# Surrogate-model predictions for real and hypothetical materials

Within ML-r2SCAN shifted to the HSE06 gap+SOC, C13H11N3OS (P-1) is found to have an estimated onset above band gap of 0.043 eV.